A (11-1)-oriented surface of C4H4N4O2Zn (No. 14) (from the bulk band edges) was studied in ML-r2SCAN+rVV10, where its ionization energy equals 7.4 eV.

Within ML-HSE06, a (101)-oriented surface of Li2Mg3Br4Cl4 (No. 81) (from the bulk band edges) is found to have an ionization energy of 8.2 eV.

A (001)-oriented surface of BaMg2Se3 (No. 71) (from the bulk band edges) was studied in ML-HSE06, where its ionization energy equals 4.9 eV.

A (111)-oriented surface of Lu6Si4O17 (No. 13) (from the bulk band edges) was studied in ML-r2SCAN, where its ionization energy equals 6.8 eV.

Within ML-r2SCAN, the (10-1) surface of Ca2Nb2O7 (P21) (from the bulk band edges) is found to have an ionization energy of 6.9 eV.

A (110)-oriented surface of brownmillerite-type Sr2Co2O5 (No. 46) (from the bulk band edges) was studied in ML-HSE06, where its ionization energy equals 4.9 eV.

Within ML-r2SCAN+rVV10, the (101) surface of CrGa2PSe6 (P4222) (from the bulk band edges) is found to have an ionization energy of 5.6 eV.

Within ML-HSE06, a (001)-oriented surface of BaCa2B2O5 (No. 60) (from the bulk band edges) is found to have an ionization energy of 3.6 eV.